Surrogate-model predictions for materials that may not exist (not simulated directly).

ML-r²SCAN predicts that GeAgAu₂In (P4₂/mcm, No. 132) has a B0 of 91 GPa.